Estimates for ideal, clean interfaces

Formula, Functional, Remark, Result
Fm-3m PbF2(110) on F-43m AlSb(110), ML-predicted r2SCAN+rVV10, -, interface separation energy 1.17 J/m^2
TiAl (101) [P4/mmm] on top of Cu₂ZnGeSe₄ (103) [I-42m], ML-predicted r2SCAN+rVV10, this method failed a lab check: work of separation, interface separation energy 2.16 J/m^2
Pb (110) [Fm-3m] on top of MnF₂ (110) [P4₂/mnm], ML-predicted r2SCAN+rVV10, this method failed a lab check: work of separation, interface separation energy 0.5 J/m^2
ZrIr₃ (100) [Pm-3m] on top of Na₂S (111) [Fm-3m], ML-predicted r2SCAN+rVV10, this method failed a lab check: work of separation, interface separation energy 0.79 J/m^2
P-3m1 Ta2C(01-11) on P4/mbm V3B2(100), ML-predicted r2SCAN+rVV10, -, interface separation energy 5.41 J/m^2
Pm-3m TlCl(110) on Pnnm RuSb2(010), ML-predicted r2SCAN+rVV10, -, interface separation energy 0.58 J/m^2
MgSe (100) [Fm-3m] on top of InP (100) [F-43m], ML-predicted r2SCAN+rVV10, -, interface separation energy 0.51 J/m^2
Ti₃O (10-10) [P-31c] on top of WSi₂ (110) [I4/mmm], ML-predicted r2SCAN+rVV10, -, interface separation energy 3.7 J/m^2
ZnO₂H₂ (001) [P2₁2₁2₁] on top of BaNiO₃ (11-20) [P6₃/mmc], ML-predicted r2SCAN+rVV10, -, interface separation energy 1.1 J/m^2
Fm-3m PaAs(100) on P-62m SrAs(10-10), ML-predicted r2SCAN+rVV10, this method failed a lab check: work of separation, interface separation energy 1.23 J/m^2
Pt (110) [Fm-3m] on top of HoTe (100) [Fm-3m], ML-predicted r2SCAN+rVV10, -, interface separation energy 3.22 J/m^2
Pt (110) [Fm-3m] on top of Ag (110) [Fm-3m], ML-predicted r2SCAN+rVV10, -, interface separation energy 3.81 J/m^2
Ir₃Si (110) [I4/mcm] on top of Sr₃BiN (110) [Pm-3m], ML-predicted r2SCAN+rVV10, this method failed a lab check: work of separation, interface separation energy 2.55 J/m^2
I-43d Th3P4(110) on R3m GeTe(11-20), ML-predicted r2SCAN+rVV10, -, interface separation energy 1.04 J/m^2
R-3m Bi(0001) on Pm-3m NbIr3(100), ML-predicted r2SCAN+rVV10, -, interface separation energy 2.77 J/m^2
La(111) on C-ended W2C(110) (ζ-Fe2N structure), ML-predicted r2SCAN+rVV10, "this method has passed no lab check, and failed one on pairs that react", work of interfacial separation per unit area 3.42 J/m^2